Learned estimates of DFT results for possibly hypothetical materials (not simulated directly).

| formula | space group | method | electronic permittivity |
|---|---|---|---|
| monoclinic Sc2AgPPbO7 | No. 4 | ML-DFT-HSE06 | 3.99 |
| orthorhombic Ba2Bi2O7 | No. 74 | ML-DFT-r2SCAN | 5.30 |
| orthorhombic SrCa2H3BrCl2 | No. 61 | ML-r2SCAN and HSE06 | 3.35 |
| rhombohedral Ba3La2O8 | No. 166 | ML-DFT-HSE06 | 3.59 |